Rough figures, taken from calculations and perturbed at random.

Result for Tc solute in Cu at 500 K, approximate r2SCAN level, free energy of segregation to grain boundaries: about -0.4 eV.
For the unrelaxed work of separation of monolayer ZrSe2 on Ag(111), approximate r2SCAN+rVV10 yields about 1.5 J/m².
Approximate HSE06 predicts the migration barrier (within the (0 0 1) plane) for Si migration by the interstitial mechanism in WSe2 (P63/mmc, bulk 2H, charge 0) to be 1.97 eV.
The entry for F hopping between interstitial positions in tetragonal stannous oxide (q = -1) records the approximate r2SCAN upper bound on the migration barrier (in all three dimensions) as 1.45 eV.
For reference, the approximate HSE06 + spin-orbit coupling shift of the electron barrier for wide sample 6 of the As-doped a-Ti0.50(Si,Ge)0.50/Si0.5Ge0.5 contact stack (dopant on Ge site 24 of the film, coordination shell of 7 Ti) is about -0.18 eV.
What does approximate r2SCAN give for the energy relative to the main interface site (in place of Ga, in the eighth atomic layer of GaSb) of InAs on (001) GaSb with Sc substitution for Ga at the interface (1.33 × 10¹⁴ atoms per square centimeter)? 0.1 eV.
Approximate HSE06 puts the transition level above valence band (+3/+2) for the Sr_Hf-N_O associate in polar orthorhombic hafnium dioxide (Pca21, no. 29) (remark: the host may rearrange around N_O–Sr_Hf(+3)) at about 1.6 eV.
As for As solute in Pt at 700 K, the segregation energy at the deepest site with approximate r2SCAN comes out at -1.66 eV.
The predicted hole barrier for PtZn on a Si(111) substrate (remark: this method failed its lab check), using approximate r2SCAN with HSE06 band edges, is 0.21 eV.
In approximate r2SCAN, the vacancy formation energy associated with Ga migration by the vacancy mechanism in Nb (Im-3m, bcc, on Nb's site, paired with a vacancy of Nb) is about 2.8 eV.
Turning to the junction between AlAsSb (Sb content 75%) and In0.1875Al0.25Ga0.5625Sb, (001) orientation, at the in-plane lattice constant of GaSb, the approximate HSE06 + spin-orbit coupling hole barrier from the first layer into the second amounts to about -0.23 eV.
Approximate HSE06 + spin-orbit coupling | the junction between Al0.4375Ga0.5625As0.5P0.5 and GaAsP (P content 56.25%), (001) orientation, at the in-plane lattice constant of GaAs0.4375P0.5625 | electron barrier from the first layer into the second | 0.36 eV
For the O_i-V_Si associate in zinc blende SiGe (F-43m, no. 216, ordered alloy) (remark: v_Si–O_i(0) can rearrange into a lower defect; at or just beyond a band edge in HSE06), the approximate HSE06 transition level below conduction band (+1/0) is about 0.65 eV.
Note that the approximate r2SCAN binding energy (positive if they attract) (As_Si(-1) + F_O(-1) → As_Si–F_O(-2)) for the F_O-As_Si associate in low quartz (silicon dioxide) is about 0.8 eV.
